| Formula | Space group | Functional | Electrical resistivity at 300 K [micro-ohm cm] |
|---|---|---|---|
| MgTiGaB3 | P-3m1 | ML-DFT-PBEsol | 13.3 |
| Hf5ZnPbSb2 | Pca21 | ML-DFT-r2SCAN | 45.0 |
| barium monosilicide | Cmcm, no. 63 | ML-DFT-r2SCAN | 64 |
| NbAu4 | I4/m | ML-PBEsol + spin-orbit coupling | 33.1 |